Estimated by a model fitted to DFT

With surrogate HSE06, we obtain for the complex formed by an O monovacancy and a S-on-O substitution in α-alumina (remark: shallow levels aren't counted) a (+/0) thermodynamic transition level below the conduction band edge of 3.84 eV.

With ML-estimated HSE06, we obtain for La on Ti's site next to N on O's site in anatase TiO2 in I41/amd (remark: shallow levels aren't counted) a (4+/+) thermodynamic transition level below the conduction band edge of 1.4 eV.

Calculations on the complex formed by a Ga-on-La substitution and a C-on-O substitution in hexagonal lanthanum oxide with ML-predicted HSE06 (remark: shallow levels aren't counted) yield a (2-/4-) thermodynamic transition level below the conduction band edge of 0.43 eV.

With ML-predicted HSE06, we obtain for the complex formed by an O-on-N substitution and an O-on-N substitution in aluminum nitride (remark: shallow levels aren't counted) a (2+/0) thermodynamic transition level below the conduction band edge of 1.34 eV.

With ML-predicted HSE06, we obtain for the complex formed by interstitial vanadium and a Ti-on-Ge substitution in α-quartz germanium dioxide (remark: shallow levels aren't counted) a (0/-) thermodynamic transition level below the conduction band edge of 0.47 eV.

Calculations on the complex formed by a Ga-on-W substitution and a Ga-on-Se substitution in 2H-tungsten diselenide in P63/mmc, hexagonal with surrogate HSE06 (remark: shallow levels aren't counted) yield a (-/2-) thermodynamic transition level below the conduction band edge of 0.66 eV.

With estimated HSE06, we obtain for the complex formed by a Se-on-O substitution and an In-on-Y substitution in C-type yttrium oxide (remark: shallow levels aren't counted) a (4+/2+) thermodynamic transition level below the conduction band edge of 5.13 eV.

Calculations on the complex formed by interstitial Be and a Fe-on-Zn substitution in zinc oxide with ML-predicted HSE06 (remark: shallow levels aren't counted) yield a (2+/+) thermodynamic transition level below the conduction band edge of 0.03 eV.